Surrogate-model predictions

Task: estimate the ML-predicted HSE06 result for Ga on La's site next to interstitial N in rhombohedral LaAlO3 (space group R-3c).
Answer: E_b (energy cost of separating the pair) for Ga_{La} (q = 0) + N_{i} (q = 0) -> (Ga_{La}–N_{i}) (q = 0) 0.9 eV

Task: estimate the surrogate HSE06 result for Ag on Hf's site next to Y on Hf's site in HfO2 (space group Pca21).
Answer: E_b (energy cost of separating the pair) for Fermi level at the host's own trapped hole's level 0.59 eV

Task: estimate the surrogate HSE06 result for Mn in an interstitial position paired with Na in an interstitial position in 4H-silicon carbide.
Answer: E_b (energy cost of separating the pair) for Mn_{i} (q = 0) + Na_{i} (q = +1) -> (Mn_{i}–Na_{i}) (q = +1) 0.39 eV

Q: What does ML-predicted r2SCAN give for Si diffusing interstitially in corundum aluminum oxide (q=+2)?
A: The migration barrier is 2.57 eV.

Task: estimate the ML-predicted HSE06 result for Sn on Si's site next to interstitial vanadium (V, which isn't a vacancy) in alpha-quartz SiO2 (space group P3221) (remark: shallow levels aren't counted).
Answer: donor level (+/0) above E_v 4.6 eV

Task: estimate the ML-predicted r2SCAN result for migration of the Nb_{Ga}–V_{Ga} pair in β-gallium(III) oxide (q=-3).
Answer: migration barrier 2.53 eV

Q: What does ML-HSE06 give for Be incorporated on the Si sublattice paired with a Si vacancy in beta-silicon nitride (space group P6_3/m)?
A: The E_b (energy cost of separating the pair) for Be_{Si} (q = 0) + V_{Si} (q = 0) + h⁺ -> (Be_{Si}–V_{Si}) (q = +1) is 2.06 eV.

Q: What does surrogate HSE06 give for B incorporated on the Mo sublattice paired with Ta incorporated on the Mo sublattice in 2H-molybdenum disulphide (remark: shallow levels aren't counted)?
A: The double acceptor level (-/2-) above E_v is 0.68 eV.

Q: What does ML-r2SCAN give for migration of the Lu_{B}–V_{B} pair in zinc-blende boron arsenide (q=+1)?
A: The migration barrier is 4.07 eV.

Task: estimate the ML-estimated HSE06 result for Ti incorporated on the Zn sublattice paired with a Te vacancy in zinc-blende ZnTe (remark: shallow levels aren't counted).
Answer: transition level (2+/0) above E_v 1 eV

Task: estimate the ML-predicted HSE06 result for La incorporated on the Ga sublattice paired with Ti incorporated on the Ga sublattice in cubic gallium arsenide (remark: shallow levels aren't counted).
Answer: donor level (+/0) above E_v 0.74 eV

Task: estimate the ML-estimated HSE06 result for Ge diffusing interstitially in zircon-type ZrSiO4 (q=+4).
Answer: migration barrier 1.24 eV

Task: estimate the surrogate HSE06 result for migration of the S_{O}–V_{O} pair in tetragonal zirconium dioxide (q=0).
Answer: migration barrier 3.49 eV

Q: What does ML-estimated HSE06 give for Mg at a substitutional site paired with Cr in an interstitial position in c-silicon?
A: The E_b (energy cost of separating the pair) for Mg_{Si} (q = 0) + Cr_{i} (q = +1) -> (Mg_{Si}–Cr_{i}) (q = +1) is 1.57 eV.

Q: What does ML-predicted HSE06 give for Li incorporated on the Hf sublattice paired with W incorporated on the Zr sublattice in HfZrO4 (HZO) (space group Pc) (modeled as an ordered alloy) (remark: shallow levels aren't counted)?
A: The triple acceptor level (2-/3-) above E_v is 4.15 eV.

Task: estimate the ML-predicted HSE06 result for Nb incorporated on the Al sublattice paired with Nb incorporated on the Al sublattice in wurtzite aluminum nitride.
Answer: E_b (energy cost of separating the pair) for neutral defects 1.13 eV